Estimates for ideal, clean interfaces

At the ML-predicted r2SCAN+rVV10 level, a film of FeNi₃ (111) on LaNi₂ (111) shows a work of separation of 3.21 J/m².

At the ML-predicted r2SCAN+rVV10 level, a film of ZnAl₂O₄ (100) on NaLuS₂ (101̄4) shows a work of separation of 1.58 J/m².

According to ML-predicted r2SCAN+rVV10, a film of LaPt₂ (111) on La₂Pd₂O₅ (110) (remark: this method failed a lab check: work of separation) has a work of separation of 3.02 J/m².

According to ML-predicted r2SCAN+rVV10, a film of MgAu (110) on Rb₂CaH₄ (001) (remark: this method failed a lab check: work of separation) has a work of separation of 0.42 J/m².